Task: estimate the ML-r²SCAN result for Ca2MgAgO6 (P21/c, monoclinic) (absolute temperature 300 K).
Answer: phonon thermal conductivity of the isotopically pure crystal 5.9 W m⁻¹ K⁻¹